Surrogate-model predictions

formula & space group & system & method & migration barrier [eV] \\
\hline
SiC & F-43m & Mn migration by the interstitial mechanism, 3C, charge 0 & ML-estimated HSE06 & 2.41 \\